Estimated by a model fitted to DFT

compound & theory & remark & work of separation [J/m²] \\
\hline
tetragonal Mo$_{5}$Si$_{3}$(101)/cubic ZrMo$_{2}$(111) interface & ML-estimated r2SCAN+rVV10 & - & 5.3 \\
hexagonal Pt$_{2}$Ge(11-21)/trigonal GeO$_{2}$(10-10) interface & ML-estimated r2SCAN+rVV10 & this method failed a lab check: work of separation & 2.2 \\
tetragonal TiH$_{2}$(112)/hexagonal NiAs(10-10) interface & ML-estimated r2SCAN+rVV10 & - & 1.9 \\
L12 TmIn$_{3}$(100)/face-centered cubic Pb(100) interface & ML-estimated r2SCAN+rVV10 & - & 1.3 \\
Fm-3m YH2(111) on I41md NbP(101) & ML-estimated r2SCAN+rVV10 & - & 2.5 \\
Al(001)/TiO$_{2}$(110) (brookite structure) & ML-estimated r2SCAN+rVV10 & this method failed a lab check: a work of adhesion's change between two substrates & 1.1 \\
Pm-3m NbO(110) on I41/amd Sn(110) & ML-estimated r2SCAN+rVV10 & - & 2 \\
cubic YPt$_{3}$(100)/orthorhombic Bi$_{2}$GeO$_{5}$(110) interface & ML-estimated r2SCAN+rVV10 & this method failed a lab check: work of separation & 2.1 \\
Pu2C3-type Y$_{2}$C$_{3}$(100)/tetragonal NdOBr(001) interface & ML-estimated r2SCAN+rVV10 & this method failed a lab check: work of separation & 0.6 \\
face-centered cubic Pd(100)/trigonal Ta$_{2}$C(0001) interface & ML-estimated r2SCAN+rVV10 & - & 5.9 \\
Ni(111)/WSi$_{2}$(110) (molybdenum disilicide structure) & ML-estimated r2SCAN+rVV10 & this method has passed no lab check, and failed one on pairs that react & 4.5 \\
P63/mmc Os(10-11) on C2/m TaTe2(20-1) & ML-estimated r2SCAN+rVV10 & - & 1.8 \\
cubic LaB$_{6}$(111)/orthorhombic Zr$_{3}$AlN(001) interface & ML-estimated r2SCAN+rVV10 & - & 2.2 \\
Fd-3m LaPt2(100) on P42/nmc HfO2(001) & ML-estimated r2SCAN+rVV10 & this method failed a lab check: work of separation & 1.6 \\
Cmcm ZrSi2(010) on I41/amd Mg2NF(001) & ML-estimated r2SCAN+rVV10 & this method failed a lab check: work of separation & 1.3 \\
CaCu5-type YCo$_{5}$(0001)/tetragonal ZrS(001) interface & ML-estimated r2SCAN+rVV10 & - & 2.1 \\
Pm-3m TmMg(110) on Fm-3m Pd(110) & ML-estimated r2SCAN+rVV10 & - & 4.6 \\
antifluorite Rh$_{2}$P(110)/hexagonal AuSn(0001) interface & ML-estimated r2SCAN+rVV10 & - & 2.4 \\
face-centered cubic Pd(111)/orthorhombic SrGa$_{2}$Te$_{4}$(010) interface & ML-estimated r2SCAN+rVV10 & this method failed a lab check: work of separation & 1.1 \\
I4/mcm Cr5B3(112) on Cmcm CaPtO3(010) & ML-estimated r2SCAN+rVV10 & this method failed a lab check: work of separation & 5 \\
P63mc AlN(0001)B on Fm-3m CsH(100) & ML-estimated r2SCAN+rVV10 & - & 1.4 \\
hexagonal NbN(10-12)/cubic VFeSb(100) interface & ML-estimated r2SCAN+rVV10 & this method failed a lab check: work of separation & 4 \\
monoclinic Pt$_{3}$Si(110)/face-centered cubic Al(100) interface & ML-estimated r2SCAN+rVV10 & - & 3.9 \\
tetragonal Mo$_{5}$Si$_{3}$(100)/FeSi-type PdGa(100) interface & ML-estimated r2SCAN+rVV10 & - & 3.5 \\